Surrogate-model predictions

ThSe(100)/KYS2(0001) interface by ML-predicted r2SCAN+rVV10 (remark: this method failed a lab check: work of separation) => interfacial work of separation 0.15 J m-2
TaP(001)/ScAlN2(010) [wurtzite (10-10)] interface by ML-predicted r2SCAN+rVV10 (remark: this method failed a lab check: work of separation) => interfacial work of separation 2.93 J m-2
NbTe2(10-1)/Ba2OTe(001) interface by ML-predicted r2SCAN+rVV10 (remark: this method failed a lab check: work of separation) => interfacial work of separation 0.36 J m-2
CoAl(110)/Hf-ended SrHfO3(010) interface by ML-predicted r2SCAN+rVV10 (remark: this method failed a lab check: a work of adhesion's change between two substrates) => interfacial work of separation 1.3 J m-2
Pd(100)/ThGe(100) interface by ML-predicted r2SCAN+rVV10 => interfacial work of separation 3.78 J m-2
NdTe(100)/CuTe(001) interface by ML-predicted r2SCAN+rVV10 => interfacial work of separation 0.83 J m-2
Na(110)/LaInO3(010) interface by ML-predicted r2SCAN+rVV10 (remark: this method failed a lab check: a work of adhesion's change between two substrates) => interfacial work of separation 2.48 J m-2
Pm-3n Nb3Pt(100) on Pnma YScO3(100) by ML-predicted r2SCAN+rVV10 (remark: this method failed a lab check: work of separation) => interfacial work of separation 2.37 J m-2
Nb3B4(001)/BaPd(010) interface by ML-predicted r2SCAN+rVV10 => interfacial work of separation 2.01 J m-2
WTe2(001)/MgGeN2(100) interface by ML-predicted r2SCAN+rVV10 (remark: this method failed a lab check: work of separation) => interfacial work of separation 0.48 J m-2
BaAu2P4(001)/CdP2(100) interface by ML-predicted r2SCAN+rVV10 => interfacial work of separation 1 J m-2
TaN(10-10) (P-62m)/SnSe2(0001) interface by ML-predicted r2SCAN+rVV10 (remark: this method failed a lab check: work of separation) => interfacial work of separation 2.22 J m-2
Pnma LaAsTe(100) on P63mc BeO(10-10) by ML-predicted r2SCAN+rVV10 => interfacial work of separation 0.8 J m-2
Nb2AlC(0001)/Bi2GeO5(100) interface by ML-predicted r2SCAN+rVV10 (remark: this method failed a lab check: work of separation) => interfacial work of separation 4 J m-2
Cu2CdSnTe4(001)/HgCdTe2(001) [zincblende (100)] interface by ML-predicted r2SCAN+rVV10 => interfacial work of separation 0.4 J m-2
TaS2(0001)/AuSn(10-10) interface by ML-predicted r2SCAN+rVV10 => interfacial work of separation 0.9 J m-2